Neural-network predictions for materials that may not exist (not first-principles results):

Q: What does ML-r2SCAN+rVV10 give for the bismuth gallium aluminum selenide BiGa$_{2}$AlSe$_{6}$ in C2/c?
A: The electron effective mass m* is 0.56 mₑ.

Task: estimate the ML-r2SCAN+rVV10 result for Rh$_{2}$TeSeBr$_{2}$ in Cm.
Answer: estimated E$_{gap}$ 0.83 eV

Task: estimate the ML-r2SCAN result for the copper beryllium oxide CuBe$_{4}$O$_{5}$ in Ama2.
Answer: formation enthalpy -2.49 eV/atom

Task: estimate the ML-r2SCAN+rVV10 result for the copper gallium indium sulfide CuGa$_{3}$InS$_{5}$ in P1.
Answer: direction-averaged phonon thermal conductivity of the isotopically pure crystal at 300 K from the Boltzmann transport equation with r2SCAN 5.5 W/mK